BaHgS2 [Pmc21], (121) slab; ML-r²SCAN; surface energy 0.4 J/m²
Ce3GaBa [Pm-3m], (100) slab; ML-r²SCAN; surface energy 0.7 J/m²
Rh2Pd3Bi4 [P63/mmc], (10-10) surface; ML-r2SCAN+rVV10; surface energy 1.0 J/m²
Pd2GaSn3 [R3m], (10-17) surface; ML-r²SCAN; surface energy 0.7 J/m²
BiGdTeS6 [P-31c], (3-1-21) slab; ML-r²SCAN; surface energy 0.2 J/m²
KInI2 [I-42d], (211) slab; ML-r2SCAN+rVV10; surface energy 0.2 J/m²
Mo5Si2 [Pmmm], (213) slab; ML-GGA-PBEsol; surface energy 2.8 J/m²
CsNaC16 [P63/mmc], (11-20) slab; ML-r2SCAN+rVV10; surface energy 1.8 J/m²
BiCdS2Br [C2/m], (310) slab; ML-r²SCAN; surface energy 0.3 J/m²
AlGa3P4 [I-42m], (103) slab; ML-r²SCAN; surface energy 1.1 J/m²
Cs15NaCa16I16Br32 [Fmm2], (113) surface; ML-r²SCAN; surface energy 0.2 J/m²
BaAl3 [Cmcm], (130) slab; ML-r²SCAN; surface energy 0.8 J/m²
Rb2ZrS3 [Cmcm], (130) surface; ML-r²SCAN; surface energy 0.3 J/m²
Ba3Nb2O8 [C2/m], (22-1) surface; ML-r²SCAN; surface energy 0.6 J/m²
BaPd2GeBi [P21/m], (100) slab; ML-r2SCAN+rVV10; surface energy 0.9 J/m²
KCrH3 [Cmmm], (111) slab; ML-r2SCAN+rVV10; surface energy 0.5 J/m²
Y3Sc5S8 [R-3m], (01-15) slab; ML-r2SCAN+rVV10; surface energy 0.9 J/m²
Hf2CdN [P63/mmc], (10-10) slab; ML-r²SCAN; surface energy 1.7 J/m²
Y3MgPd2 [P4/mmm], (110) slab; ML-r²SCAN; surface energy 1.0 J/m²
Sc2AsS [Cmcm], (010) slab; ML-r2SCAN+rVV10; surface energy 0.8 J/m²
Sc2Al2GeTe7 [C2/m], (101) slab; ML-r²SCAN; surface energy 0.2 J/m²
MnPt5 [Cmmm], (151) surface; ML-r²SCAN; surface energy 2.0 J/m²
PtCrMo [P3m1], (11-20) slab; ML-r²SCAN; surface energy 2.3 J/m²
Sc7Si3 [R-3], (10-11) surface; ML-r²SCAN; surface energy 1.4 J/m²
Sr2Cu2ThS5 [C2/m], (001) slab; ML-r²SCAN; surface energy 0.5 J/m²
NiPd2Te2 [Ibam], (121) slab; ML-r2SCAN+rVV10; surface energy 0.7 J/m²
Pb5ZrTi4S15 [P63], (11-21) surface; ML-r2SCAN+rVV10; surface energy 0.6 J/m²
TaSi [Immm], (103) surface; ML-r²SCAN; surface energy 2.1 J/m²
NbMnSi [P-62m], (21-31) slab; ML-GGA-PBEsol; surface energy 2.9 J/m²
K2Te2Se [Pnma], (011) slab; ML-r²SCAN; surface energy 0.2 J/m²
La2SiO [C2/c], (110) surface; ML-r²SCAN; surface energy 0.7 J/m²
Sr3Nb2O8 [C2/c], (001) slab; ML-r²SCAN; surface energy 0.7 J/m²